Q: What does ML-r²SCAN+rVV10 with HSE06 band edges give for Pm-3m NdCd(100) on Pnma YAlO3(001), fit 2 (remark: this method failed a lab check; 4f levels left out)?
A: The electron barrier is 2.59 eV.

Q: What does ML-r2SCAN give for a (001) slab of Ru$_4$Ti$_3$U (space group Pmmm)?
A: The surface energy is 2.19 J/m².

Task: estimate the ML-r2SCAN result for amorphous Al$_{0.5}$Ge$_{0.31}$Si$_{0.19}$O$_x$ (remark: a learned potential made the glass).
Answer: static dielectric constant 7.12

Q: What does ML-r²SCAN+rVV10 with HSE06 band edges give for Fm-3m Co2FeAl(100) on P4/nmm AgLaOS(001) (remark: this method failed a lab check)?
A: The electron barrier is 0.82 eV.

Q: What does ML-r²SCAN+rVV10 give for amorphous Sb42Ga24Te34 (remark: a learned potential made the glass)?
A: The Young's modulus is 32.9 GPa.

Q: What does ML-r2SCAN give for a single antimony impurity atom in In (indium metal) (space group I4/mmm)?
A: The heat of solution from its element is 0.38 eV.

Q: What does ML-r2SCAN give for amorphous Y$_{0.63}$Co$_{0.19}$Zr$_{0.13}$P$_{0.05}$ (remark: a learned potential made the glass)?
A: The formation energy is -0.07 eV/atom.

Task: estimate the ML-r2SCAN result for Cs$_3$SiNO$_3$F$_6$ (space group P6$_3$/mmc).
Answer: electronic permittivity by r2SCAN 2.16

Task: estimate the ML-r2SCAN result for HgBe$_{23}$Si$_8$O$_{40}$ (space group P4).
Answer: formation energy -2.86 eV per atom

Q: What does ML-r2SCAN give for Hf3Ti2N (space group P-3m1)?
A: The phonon-limited resistivity at 300 K is 112 μΩ cm.

Q: What does ML-r2SCAN give for a (111) slab of BeMo$_4$C$_2$ (space group Cmcm)?
A: The work function is 4.28 eV.

Q: What does ML-r2SCAN give for BiYS3 (space group Pnma)?
A: The electronic permittivity is 8.1.

Q: What does ML-r²SCAN+rVV10 with HSE06 band edges give for F-43m ZnS(110) on Pa-3 MgTe2(110)?
A: The valence offset (film less substrate) is -1.05 eV.

Task: estimate the ML-r2SCAN result for InCuPdLa (space group F-43m).
Answer: plasma frequency 4.69 eV

Task: estimate the ML-HSE06 result for CrInO$_3$ (space group R-3).
Answer: formation energy -1.99 eV per atom

Q: What does ML-HSE06 give for MoMgF$_8$ (space group P-3)?
A: The estimated band gap is 4.79 eV.

Q: What does ML-r2SCAN give for Cr$_2$GdSi (space group I4$_1$/amd)?
A: The estimated band gap is 0.00 eV.

Q: What does ML-r²SCAN+rVV10, quasi-harmonic to first order give for CdBeTe2 (space group P41212)?
A: The mean linear thermal expansion at 300 K by r2SCAN is 7.5 10⁻⁶/K.

Q: What does ML-r2SCAN give for CuFeMn$_4$Ta$_2$Zr$_2$ (space group R-3)?
A: The shear modulus is 75 GPa.

Q: What does ML-HSE06 give for Ba$_2$FeTaO$_6$ (barium iron tantalate) (space group Fm-3m)?
A: The estimated band gap is 3.59 eV.

Task: estimate the ML-r²SCAN+rVV10 result for amorphous calcium aluminum oxynitride (Ca$_{0.52}$Al$_{0.48}$O$_{0.338}$N$_{0.601}$) (remark: a learned potential made the glass).
Answer: density 2.94 g/cm³

Q: What does ML-r2SCAN give for amorphous Nb73Ti27 (remark: a learned potential made the glass)?
A: The density is 7.33 g/cm³.

Q: What does ML-r²SCAN with hybrid band edges give for Ge with an Al$_{0.9}$Zr$_{0.1}$O$_{1.13}$N$_{0.28}$ overlayer (remark: a learned potential made the glass; this method failed a lab check)?
A: The electron barrier is 2.45 eV.

Task: estimate the ML-HSE06 result for ReCs$_5$O$_6$ (space group P2$_1$2$_1$2).
Answer: estimated band gap 3.57 eV

Q: What does ML-r²SCAN+rVV10 give for the interchange of one Ba atom and one Hg atom in HgBa$_3$Te$_4$ (space group P-43m) (charge: 0)?
A: The energy to exchange two nearby atoms is 1.71 eV.

Task: estimate the ML-r2SCAN result for MnSr$_2$As$_2$ (space group P-4).
Answer: electronic permittivity by r2SCAN 8.5

Task: estimate the ML-HSE06 result for Li$_2$SiSe$_3$ (space group Cc).
Answer: estimated band gap 3.24 eV

Task: estimate the ML-r2SCAN result for a dilute Se solute in Re (space group P63/mmc).
Answer: heat of solution from its element 2.27 eV

Task: estimate the ML-PBEsol + SOC result for Co$_5$DyP$_3$ (space group P3m1).
Answer: phonon-limited resistivity at 300 K 97 μΩ cm

Q: What does ML-r²SCAN+rVV10 give for P6/mmm BaAg5(10-10) on R-3m BaSiF6(11-20) (remark: this method failed a lab check)?
A: The work of separation is 0.43 J/m².

Task: estimate the ML model of the study of adsorption in HSE06+D4 (starting from r²SCAN's structures) result for a (001) slab of RuMnAs$_4$ (space group P2/m).
Answer: adsorption energy of H by HSE06+D4 -0.30 eV

Q: What does ML-r²SCAN+rVV10 give for CuZn(110) on ZrO2(001) (baddeleyite structure) (remark: this method failed a lab check)?
A: The work of separation is 0.96 J/m².